Estimates, from a fitted model

Each compound, then its ML-estimated atomic volume Ω [Å³]
La4Ag14O13, 16.1
K₂HSe₂NO₇ [P2₁/c], 15.4
ErYbC, 21
BaGd2Ni0.7Zn0.3O5, 14.0
GdLaO3, 15.5
AlAs₃F₁₈, 13.9
PrSc₃, 27
Rb₃Ti₂Cl₉, 28
RbMnI₃, 39
MgMoF₆, 13.6
Ce₃Co₂B₂N₃, 13.1
Ca0.9Sm0.1Mg2, 29
LiAlBP2HO9, 10.1
ScCu₂O₄, 10.1
SmV2BrO9, 14.6
HgSiSeO3F3, 14.3